Estimated by a model fitted to DFT

compound & space group & case & functional & remark & E(6+/5+) - E_VBM [eV] \\
\hline
monoclinic hafnia & P21/c & Si_O-Fe_i & ML-predicted HSE06 hybrid DFT & shallow levels aren't counted & 1.99 \\